Estimates for ideal, clean interfaces

formula  functional  remark  work of separation [J/m²]
Mg(0001) on Sc-ended ScB2(0001) (aluminium diboride structure)  ML-estimated r2SCAN+rVV10  this method has passed no lab check, and failed one on pairs that react  1.93
gallium oxide (11−20) (corundum structure) covered by nickel monoaluminide (110)  ML-estimated r2SCAN+rVV10  this method failed a lab check: a work of adhesion's change between two substrates  1.61